Rough figures, taken from calculations and perturbed at random

## hafnia (Pca2_1, #29), complex of a substitutional strontium impurity at the hafnium site and a vacant oxygen site (SrHf–VO)
approximate HSE06 results
binding energy Eb (positive = bound) for Sr_Hf′′ + Va_O′′ → (Sr_Hf–Va_O)′′′′: 0.02 eV